Values estimated by a neural network for known or invented materials

When LiYTiO4 (space group P4/nmm) (at 300 K) is calculated with ML-DFT (r2SCAN), the heat-capacity-weighted anharmonic linewidth (% of frequency) is 3.57.